Approximate values: calculated results with some random noise added.

For S on C's site next to interstitial C in C (Fd-3m), approximate HSE gives the pairing energy (> 0 is attractive) for S_C^{•} + C_i^{×} -> (S_C-C_i)^{•} as 3.27 eV.
Property: pairing energy (> 0 is attractive) for B_Si′ + S_Si^{••} -> (B_Si-S_Si)^{•}; system: the B–S complex (B_Si–S_Si) in elemental silicon; approximate HSE value: about 1.02 eV.
The entry for Mg on B's site next to a vacancy of N in BN (F-43m) (remark: v_N can rearrange into a lower defect) records the approximate PBE0 pairing energy (> 0 is attractive) for Mg_B′ + V_N^{×} -> (Mg_B-V_N)′ as about 3.4 eV.
The pairing energy (> 0 is attractive) for Sb_Ge^{•} + V_Ge^{×} -> (Sb_Ge-V_Ge)^{•} that approximate HSE assigns to the Sb–vacancy complex (Sb_Ge–V_Ge) in argutite (germanium oxide) (remark: the host may rearrange around Sb_Ge–v_Ge(+1); v_Ge(0) can rearrange into a lower defect; the host may rearrange around v_Ge(0); v_Ge can rearrange into a lower defect) is about 1.18 eV.
For the pairing energy (> 0 is attractive) for Ga_Hf^{•} + Y_Hf^{×} -> (Ga_Hf-Y_Hf)^{•} for the Ga–Y complex (Ga_Hf–Y_Hf) in monoclinic ordered Hf0.5Zr0.5O2 (Pc, monoclinic, alloy in an ordered configuration) (remark: the host may rearrange around Ga_Hf–Y_Hf(+1); the host may rearrange around Ga_Hf(+1)), the approximate PBE0 value is 0.86 eV.
If you need the pairing energy (> 0 is attractive) for S_O^{×} + W_Hf′ -> (S_O-W_Hf)′ for the S–W complex (S_O–W_Hf) in monoclinic hafnium dioxide (P21/c, monoclinic) (remark: a level of S_O–W_Hf may be missing), approximate r²SCAN gives about 1.00 eV.
With the approximate HSE functional, the pairing energy (> 0 is attractive) for Mg_Hf^{•} + Sn_Hf^{•} -> (Mg_Hf-Sn_Hf)^{••} for the Mg–Sn complex (Mg_Hf–Sn_Hf) in monoclinic hafnium dioxide (P21/c, monoclinic) (remark: the host may rearrange around Mg_Hf–Sn_Hf(+2); the host may rearrange around Mg_Hf(+1)) works out to 0.44 eV.
